Surrogate-model predictions

ML-predicted HSE06 run on 4H-SiC, nearest-neighbor pair of a N interstitial and O substituting for Si finished: binding energy of the complex formed via O_Si(+1) + N_i(0) → O_Si–N_i(+1) = 2.85 eV
ML-predicted HSE06 run on alpha-GaN, V_Ga defect as a nearest neighbour of one Si atom in place of a host N atom finished: binding energy (positive if they attract) (Si_N(-1) + v_Ga(-1) → Si_N–v_Ga(-2)) = 2.67 eV